Machine-learning estimates, not calculations

Y5Si3 (10-10) (P63/mcm) covered by Nb4AlC3 (0001) (P63/mmc) was studied in ML-r²SCAN+rVV10, where its work of separation equals 3.5 J/m².
Within ML-r²SCAN+rVV10, rubidium hexachlorostannate (100) (Fm-3m) covered by titanium aluminide (001) (P4/mmm) (remark: this method failed a lab check: work of separation) is found to have a work of separation of 0.6 J/m².
C2/m Ni3Sn4(20-1) on Fm-3m Au(110) was studied in ML-r²SCAN+rVV10, where its work of separation equals 2.2 J/m².
potassium arsenide (0001) (P63/mmc) covered by SmRh (111) (Pm-3m) was studied in ML-r²SCAN+rVV10 (remark: this method failed a lab check: work of separation), where its work of separation equals 1.1 J/m².
Within ML-r²SCAN+rVV10, lanthanum copper oxysulfide (102) (P4/nmm) covered by Pd3Sn (100) (Pm-3m) (remark: this method failed a lab check: work of separation) is found to have a work of separation of 1.7 J/m².
Within ML-r²SCAN+rVV10, cuprous oxide (111) (Pn-3m) covered by magnesium sulfide (100) (Fm-3m) is found to have a work of separation of 1.1 J/m².
Within ML-r²SCAN+rVV10, silver (111) (Fm-3m) covered by HoTl (100) (Pm-3m) is found to have a work of separation of 2.3 J/m².
Within ML-r²SCAN+rVV10, Fm-3m Al(100) on R-3 CaSnF6(11-20) (remark: this method failed a lab check: work of separation) is found to have a work of separation of 1.6 J/m².